Approximate values from a learned model for real and hypothetical materials (not calculations)

Within ML-r2SCAN meta-GGA, hexagonal Pt$_{6}$Sr$_{2}$Ge$_{3}$ in P$\bar{6}$2m, No. 189 is found to have a plasma energy of 3.19 eV.